{"compound": "amorphous hafnium silicon aluminum oxynitride (Hf0.5Si0.36Al0.14O1.654N0.184)", "method": "ML-r2SCAN with HSE06's shift", "remark": "a learned potential made the glass; this method failed a lab check", "predicted Tauc gap [eV]": 4.9}
{"compound": "a-Bi0.47Ti0.3Pb0.23O1.54", "method": "ML-r2SCAN with HSE06's shift", "remark": "a learned potential made the glass; this method failed a lab check", "predicted Tauc gap [eV]": 3.3}
{"compound": "amorphous In87Sc13 oxynitride with 31% N", "method": "ML-r2SCAN with HSE06's shift", "remark": "a learned potential made the glass; this method failed a lab check", "predicted Tauc gap [eV]": 1.9}
{"compound": "a-Al0.57Zr0.32Hf0.11O1.72", "method": "ML-r2SCAN with HSE06's shift", "remark": "a learned potential made the glass; this method failed a lab check", "predicted Tauc gap [eV]": 5.5}
{"compound": "amorphous Ta52Ti35Nb13 oxide", "method": "ML-r2SCAN with HSE06's shift", "remark": "a learned potential made the glass; this method failed a lab check", "predicted Tauc gap [eV]": 4.3}
{"compound": "amorphous hafnium zirconium aluminum oxynitride (Hf0.66Zr0.23Al0.11O1.228N0.478)", "method": "ML-r2SCAN with HSE06's shift", "remark": "a learned potential made the glass; this method failed a lab check", "predicted Tauc gap [eV]": 3.6}
{"compound": "amorphous Al87La8Y5 oxide", "method": "ML-r2SCAN with HSE06's shift", "remark": "a learned potential made the glass; this method failed a lab check", "predicted Tauc gap [eV]": 6.2}
{"compound": "amorphous hafnium magnesium lead aluminum oxynitride (Hf0.57Mg0.25Pb0.12Al0.06O1.35N0.167)", "method": "ML-r2SCAN with HSE06's shift", "remark": "a learned potential made the glass; this method failed a lab check", "predicted Tauc gap [eV]": 3.8}
{"compound": "amorphous Ga24Ge33Te43", "method": "ML-r2SCAN with HSE06's shift", "remark": "a learned potential made the glass; this method failed a lab check", "predicted Tauc gap [eV]": 0.6}
{"compound": "a-Ge0.52As0.24Se0.24", "method": "ML-r2SCAN with HSE06's shift", "remark": "a learned potential made the glass; this method failed a lab check", "predicted Tauc gap [eV]": 0.5}
{"compound": "a-Sb0.37Si0.32Ge0.31", "method": "ML-r2SCAN with HSE06's shift", "remark": "a learned potential made the glass; this method failed a lab check", "predicted Tauc gap [eV]": 0.4}
{"compound": "amorphous Sb27Se73", "method": "ML-r2SCAN with HSE06's shift", "remark": "a learned potential made the glass; this method failed a lab check", "predicted Tauc gap [eV]": 1.2}
{"compound": "a-Al0.64Hf0.3Si0.06O1.68", "method": "ML-r2SCAN with HSE06's shift", "remark": "a learned potential made the glass; this method failed a lab check", "predicted Tauc gap [eV]": 5.9}
{"compound": "a-Hf0.83Si0.11Y0.06Ox", "method": "ML-r2SCAN with HSE06's shift", "remark": "a learned potential made the glass; this method failed a lab check", "predicted Tauc gap [eV]": 5.6}
{"compound": "a-Ge0.49S0.37As0.11Sb0.03", "method": "ML-r2SCAN with HSE06's shift", "remark": "a learned potential made the glass; this method failed a lab check", "predicted Tauc gap [eV]": 0.7}
{"compound": "a-Si0.5P0.27Ba0.23O1.9", "method": "ML-r2SCAN with HSE06's shift", "remark": "a learned potential made the glass; this method failed a lab check", "predicted Tauc gap [eV]": 6.9}
{"compound": "a-Ti0.49Al0.45Ge0.06O1.78", "method": "ML-r2SCAN with HSE06's shift", "remark": "a learned potential made the glass; this method failed a lab check", "predicted Tauc gap [eV]": 4.2}
{"compound": "a-S0.38Sb0.32Ge0.3", "method": "ML-r2SCAN with HSE06's shift", "remark": "a learned potential made the glass; this method failed a lab check", "predicted Tauc gap [eV]": 0.6}
{"compound": "a-Zn0.55S0.32Te0.13", "method": "ML-r2SCAN with HSE06's shift", "remark": "a learned potential made the glass; this method failed a lab check", "predicted Tauc gap [eV]": 1.9}
{"compound": "a-Al0.56Hf0.23Zr0.21O1.72", "method": "ML-r2SCAN with HSE06's shift", "remark": "a learned potential made the glass; this method failed a lab check", "predicted Tauc gap [eV]": 5.5}
{"compound": "amorphous Si74Se23P3 oxide", "method": "ML-r2SCAN with HSE06's shift", "remark": "a learned potential made the glass; this method failed a lab check", "predicted Tauc gap [eV]": 5.4}
{"compound": "a-Al0.66La0.17Ca0.17O1.42", "method": "ML-r2SCAN with HSE06's shift", "remark": "a learned potential made the glass; this method failed a lab check", "predicted Tauc gap [eV]": 6.0}
{"compound": "a-W0.56Al0.44O2.34", "method": "ML-r2SCAN with HSE06's shift", "remark": "a learned potential made the glass; this method failed a lab check", "predicted Tauc gap [eV]": 4.3}
{"compound": "amorphous Ta69Si25Al6 oxide", "method": "ML-r2SCAN with HSE06's shift", "remark": "a learned potential made the glass; this method failed a lab check", "predicted Tauc gap [eV]": 4.9}